Estimates, from a fitted model

Columns: ML-estimated band-gap energy [electron volts]; ML-estimated melting point [K]
LiSb$_{15}$PbSe$_{15}$S$_{9}$: 1.15, 817
KSmTe4: 0.90, 1211
ScCrH9C3F3: 3.60, 553
BaW4O9: 0.75, 1925
Al$_{0.45}$Cd$_{0.59}$Sb$_{0.41}$Te$_{0.55}$: 1.75, 1147
indium copper selenide In$_{1.5}$Cu$_{1.24}$Se$_{1.76}$: 0.99, 992
sodium cadmium vanadium oxide Na$_{2}$Cd$_{3}$V$_{4}$O$_{14}$: 2.98, 1168
CoB2SiAg2O7: 3.16, 1238